Within ML-r²SCAN+rVV10 with HSE06 band edges, cubic RbAu(110)/orthorhombic Ca2SnO4(010), fit 2 is found to have a valence band offset ΔE_v (positive if lower in Ca2SnO4) of 2.7 eV.

Within ML-r²SCAN+rVV10 with HSE06 band edges, I-42d AgInTe2(001) on Cmcm CaPtO3(001) is found to have a valence band offset ΔE_v (positive if lower in CaPtO3) of 1.2 eV.

rhombohedral MgTiO3(01-12)/tetragonal CdZnTe2(100) [zincblende (110)] was studied in ML-r²SCAN+rVV10 with HSE06 band edges, where its valence band offset ΔE_v (positive if lower in CdZnTe2) equals -3.0 eV.

Within ML-r²SCAN+rVV10 with HSE06 band edges, cubic Sr3BiN(100)/orthorhombic Ca2Ge(001) is found to have a valence band offset ΔE_v (positive if lower in Ca2Ge) of -0.4 eV.

cubic CaSe(100)/cubic CoAl2O4(100) was studied in ML-r²SCAN+rVV10 with HSE06 band edges, where its valence band offset ΔE_v (positive if lower in CoAl2O4) equals 1.2 eV.

Fm-3m CeO2(110) on I4/mmm Ca4Sb2O(001) was studied in ML-r²SCAN+rVV10 with HSE06 band edges, where its valence band offset ΔE_v (positive if lower in Ca4Sb2O) equals -3.1 eV.

Within ML-r²SCAN+rVV10 with HSE06 band edges, orthorhombic SrCaGe(001)/orthorhombic CaSnO3(001) is found to have a valence band offset ΔE_v (positive if lower in CaSnO3) of 3.8 eV.

Within ML-r²SCAN+rVV10 with HSE06 band edges, cubic K3OI(100)/orthorhombic AlGaN2(100) [wurtzite (11-20)] is found to have a valence band offset ΔE_v (positive if lower in AlGaN2) of -0.2 eV.

rhombohedral BiAlO3(11-20)/rhombohedral MoS2(0001) was studied in ML-r²SCAN+rVV10 with HSE06 band edges, where its valence band offset ΔE_v (positive if lower in MoS2) equals -1.7 eV.

Pm-3m CsCl(110) on R3m GeTe(11-20) was studied in ML-r²SCAN+rVV10 with HSE06 band edges, where its valence band offset ΔE_v (positive if lower in GeTe) equals -2.5 eV.

Within ML-r²SCAN+rVV10 with HSE06 band edges, rhombohedral SrCN2(01-12)/orthorhombic Ca3SiO(100) is found to have a valence band offset ΔE_v (positive if lower in Ca3SiO) of -3.7 eV.

Within ML-r²SCAN+rVV10 with HSE06 band edges, hexagonal YInO3(10-10)/cubic Li2S(111) is found to have a valence band offset ΔE_v (positive if lower in Li2S) of -1.1 eV.

rhombohedral NaTmS2(0001)/cubic Gd2O3(110) was studied in ML-r²SCAN+rVV10 with HSE06 band edges (remark: 4f levels left out), where its valence band offset ΔE_v (positive if lower in Gd2O3) equals 1.1 eV.

Within ML-r²SCAN+rVV10 with HSE06 band edges, cubic ScN(100)/cubic Ge(110) is found to have a valence band offset ΔE_v (positive if lower in Ge) of -0.7 eV.

orthorhombic Ag2SiO3(001)/tetragonal ThSiO4(100) was studied in ML-r²SCAN+rVV10 with HSE06 band edges, where its valence band offset ΔE_v (positive if lower in ThSiO4) equals 1.3 eV.

orthorhombic BaPdS2(110)/cubic Ge(100) was studied in ML-r²SCAN+rVV10 with HSE06 band edges, where its valence band offset ΔE_v (positive if lower in Ge) equals -1.2 eV.

Within ML-r²SCAN+rVV10 with HSE06 band edges, monoclinic NdPO4(001)/rhombohedral Ca2PI(10-14) (remark: 4f levels left out) is found to have a valence band offset ΔE_v (positive if lower in Ca2PI) of -3.9 eV.

Within ML-r²SCAN+rVV10 with HSE06 band edges, cubic LiF(100)/tetragonal AgInS2(101) is found to have a valence band offset ΔE_v (positive if lower in AgInS2) of -4.2 eV.

cubic CaS(100)/monoclinic ZnV2O6(001) was studied in ML-r²SCAN+rVV10 with HSE06 band edges, where its valence band offset ΔE_v (positive if lower in ZnV2O6) equals 1.8 eV.

cubic Li2Se(111)/cubic InSb(111)A was studied in ML-r²SCAN+rVV10 with HSE06 band edges, where its valence band offset ΔE_v (positive if lower in InSb) equals -1.9 eV.

cubic KCl(100)/cubic BP(100) was studied in ML-r²SCAN+rVV10 with HSE06 band edges, where its valence band offset ΔE_v (positive if lower in BP) equals -1.5 eV.

P21/m V2O5(001) on I-42d CuInSe2(101) was studied in ML-r²SCAN+rVV10 with HSE06 band edges, where its valence band offset ΔE_v (positive if lower in CuInSe2) equals -2.1 eV.

rhombohedral Ba3As2O8(01-15)/trigonal Te(10-10), fit 2 was studied in ML-r²SCAN+rVV10 with HSE06 band edges, where its valence band offset ΔE_v (positive if lower in Te) equals -3.1 eV.

cubic Lu2Sn2O7(110)/cubic LuNiSb(110), fit 2 was studied in ML-r²SCAN+rVV10 with HSE06 band edges, where its valence band offset ΔE_v (positive if lower in LuNiSb) equals -3.7 eV.